| Crystal | Symmetry | Functional | Elastic constant (C11) [GPa] |
|---|---|---|---|
| YPd8P2 | C2/m | ML-r2SCAN | 210 |
| Fe$_{2}$SnRh$_{2}$ | P6/mmm, no. 191 | ML-r2SCAN | 259 |
| V$_{4}$AuAl$_{3}$ | P4/mmm, no. 123 | ML-r2SCAN | 186 |
| Ca$_{3}$YB$_{24}$ | Cmmm, no. 65 | ML-r2SCAN | 456 |
| BaLaNi$_{4}$Si$_{2}$ | P-6m2, no. 187 | ML-r2SCAN | 200 |
| Ni$_{7}$Pt$_{5}$ | Fd-3m, no. 227 | ML-r2SCAN | 332 |
| Co$_{5}$Al$_{3}$ | I-4m2, no. 119 | ML-r2SCAN | 316 |
| CuAlCOF$_{4}$ | P-1, no. 2 | ML-r2SCAN+rVV10 | 73 |
| FeNi$_{2}$Mo$_{3}$F$_{18}$ | C2/m, no. 12 | ML-r2SCAN+U | 99 |
| ScIr$_{3}$Al$_{2}$ | P6/mmm, no. 191 | ML-r2SCAN | 344 |
| LaZnSb2 | P1 | ML-r2SCAN | 96 |
| Y$_{4}$Pt$_{12}$P | Im-3m, no. 229 | ML-r2SCAN | 251 |